Output of a DFT surrogate for materials that may not exist:

a-In22.6Ge14.5O62.9 / ML-r2SCAN+rVV10 (remark: a learned potential made the glass) / density 5.96 g/cm³
WTaSiP amorphous alloy (atomic ratio W:Ta:Si:P = 53:20:20:7) / ML-DFT-r2SCAN (remark: a learned potential made the glass) / density 15.06 g/cm³